Estimates for ideal, clean interfaces

surrogate r²SCAN+rVV10 predicts that WC-type ZrTe(11-20) with a cubic CoSi2(111) overlayer has an interfacial work of separation of 2.18 J/m².